monoclinic BiInO2(OH)2 [Cm, No. 8], point defect F_i, in the growth that favours it most
functional: ML-r2SCAN with HSE06 band edges
remark: further charges may be stable
formation energy with Fermi level in mid gap: 0.9 eV

polar orthorhombic ZrO2, vanadium dopant on a zirconium site
functional: an ML model of the study of a defect (r2SCAN, against HSE06's band edges, with one trapped carrier's self-interaction removed)
remark: further charges may be stable
defect's formation energy in mid-gap, under the growth that favours it: 1.0 eV

rhombohedral BeB4ON4 [R3m, No. 160], point defect Mg_B
functional: an ML model of the study of a defect (r2SCAN, against HSE06's band edges)
remark: further charges may be stable
defect's formation energy in mid-gap, under the growth that favours it: 1.9 eV

cubic K3Sb [Fm-3m, No. 225], point defect Te_Sb, in the growth that favours it most
functional: ML-r2SCAN+rVV10 with HSE06 band edges
remark: further charges may be stable
formation energy with Fermi level in mid gap: 0.0 eV

monoclinic La2SiO5 [C2/c, No. 15], point defect As_Si, in the growth that favours it most
functional: ML-r2SCAN with HSE06 band edges
remark: further charges may be stable
formation energy with Fermi level in mid gap: 0.5 eV

tetragonal SrS3 [P-421m, No. 113], point defect N_S, in the growth that favours it most
functional: ML-r2SCAN+rVV10 with HSE06 band edges
remark: further charges may be stable
formation energy with Fermi level in mid gap: 3.0 eV

orthorhombic CaH2 [Pnma, No. 62], point defect Na_Ca, in the growth that favours it most
functional: ML-r2SCAN with HSE06 band edges
remark: further charges may be stable
formation energy with Fermi level in mid gap: 1.3 eV

monoclinic MgV2O6 [C2/m, No. 12], point defect Fe_V
functional: an ML model of the study of a defect (r2SCAN, against HSE06's band edges)
remark: further charges may be stable
defect's formation energy in mid-gap, under the growth that favours it: 2.5 eV

CsNaHfTe3 [C2/c], Na on Cs's site, in the growth that favours it most
functional: ML-r2SCAN+rVV10 with HSE06 band edges
remark: further charges may be stable
formation energy with Fermi level in mid gap: 0.5 eV

monoclinic Mg2HfO4 [C2/m, No. 12], point defect Al_Mg, in the growth that favours it most
functional: ML-r2SCAN with HSE06 band edges
remark: further charges may be stable
formation energy with Fermi level in mid gap: -1.5 eV

monoclinic Zn2HfO4 [C2/m, No. 12], point defect Co_i
functional: an ML model of the study of a defect (r2SCAN, against HSE06's band edges)
remark: further charges may be stable
defect's formation energy in mid-gap, under the growth that favours it: 0.8 eV

orthorhombic AlSiS [Cmcm, No. 63], point defect N_S
functional: an ML model of the study of a defect (r2SCAN, against HSE06's band edges)
remark: further charges may be stable
defect's formation energy in mid-gap, under the growth that favours it: 1.9 eV

monoclinic AgBeGaTe3 [Cm, No. 8], point defect Li_Be, in the growth that favours it most
functional: ML-r2SCAN+rVV10 with HSE06 band edges
remark: further charges may be stable
formation energy with Fermi level in mid gap: -0.2 eV

orthorhombic MgHg2S3 [Imm2, No. 44], point defect H_i
functional: an ML model of the study of a defect (r2SCAN+rVV10, against HSE06's band edges)
remark: further charges may be stable
defect's formation energy in mid-gap, under the growth that favours it: 0.7 eV

tetragonal AgCd2AlS4 [I-42m, No. 121], point defect Si_Al, in the growth that favours it most
functional: ML-r2SCAN with HSE06 band edges
remark: further charges may be stable
formation energy with Fermi level in mid gap: 0.1 eV

trigonal MgAl2C2 [P-3m1, No. 164], point defect Be_Al, in the growth that favours it most
functional: ML-r2SCAN with HSE06 band edges
remark: further charges may be stable
formation energy with Fermi level in mid gap: 0.5 eV

monoclinic La7InW8N24 [C2/c, No. 15], point defect N_i, in the growth that favours it most
functional: ML-r2SCAN with HSE06 band edges
remark: further charges may be stable
formation energy with Fermi level in mid gap: 2.9 eV

Cs8KYZr3Sb8 [C2], Sn on Cs's site, in the growth that favours it most
functional: ML-r2SCAN+rVV10 with HSE06 band edges
remark: further charges may be stable
formation energy with Fermi level in mid gap: 1.2 eV

rhombohedral ordered Ga0.5Al0.5F3 [R-3, No. 148], point defect Mg_Al, in the growth that favours it most
functional: ML-r2SCAN with HSE06 band edges
remark: further charges may be stable
formation energy with Fermi level in mid gap: -0.4 eV

Ca2ZrTiSi2O10 [P-1], Co on Ti's site, in the growth that favours it most
functional: ML-r2SCAN with HSE06 band edges
remark: further charges may be stable
formation energy with Fermi level in mid gap: 1.1 eV

orthorhombic Zr2WO4(PO4)2, point defect Cl_O, in the growth that favours it most
functional: ML-r2SCAN with HSE06 band edges
remark: further charges may be stable
formation energy with Fermi level in mid gap: 0.8 eV

cubic InAs [F-43m, No. 216], point defect H_i
functional: an ML model of the study of a defect (r2SCAN, against HSE06's band edges)
remark: further charges may be stable
defect's formation energy in mid-gap, under the growth that favours it: 1.4 eV

Li2CeSe3 [C2/m], Ce vacancy, in the growth that favours it most
functional: ML-r2SCAN with HSE06 band edges
remark: further charges may be stable
formation energy with Fermi level in mid gap: 2.3 eV

monoclinic Na2MnIr2S6 [C2/m, No. 12], point defect Mg_Ir
functional: an ML model of the study of a defect (r2SCAN+rVV10, against HSE06's band edges)
remark: further charges may be stable
defect's formation energy in mid-gap, under the growth that favours it: 0.4 eV

trigonal ordered Ge0.5Si0.5O2 [P3121, No. 152], point defect Al_Si
functional: an ML model of the study of a defect (r2SCAN, against HSE06's band edges, with one trapped carrier's self-interaction removed)
remark: further charges may be stable
defect's formation energy in mid-gap, under the growth that favours it: 1.0 eV

monoclinic Zn3O(SeO4)2 [P21/m, No. 11], point defect Te_O, in the growth that favours it most
functional: ML-r2SCAN with HSE06 band edges
remark: further charges may be stable
formation energy with Fermi level in mid gap: 3.6 eV

tetragonal CuBe2InTe4 [I-42m, No. 121], point defect H_i
functional: an ML model of the study of a defect (r2SCAN, against HSE06's band edges)
remark: further charges may be stable
defect's formation energy in mid-gap, under the growth that favours it: 1.8 eV

Ba3Sr9Bi4I6Br6 [P4/mmm], interstitial H
functional: an ML model of the study of a defect (r2SCAN, against HSE06's band edges)
remark: further charges may be stable
defect's formation energy in mid-gap, under the growth that favours it: 1.0 eV

orthorhombic BaMn3S4 [Cmc21, No. 36], point defect Vac_S, in the growth that favours it most
functional: ML-r2SCAN+rVV10 with HSE06 band edges
remark: further charges may be stable
formation energy with Fermi level in mid gap: 1.7 eV

orthorhombic La3AlO6 [Cmc21, No. 36], point defect Br_O, in the growth that favours it most
functional: ML-r2SCAN with HSE06 band edges
remark: further charges may be stable
formation energy with Fermi level in mid gap: 0.9 eV

monoclinic Cd3(AsO4)2 [P21/c, No. 14], point defect F_O, in the growth that favours it most
functional: ML-r2SCAN with HSE06 band edges
remark: further charges may be stable
formation energy with Fermi level in mid gap: -0.3 eV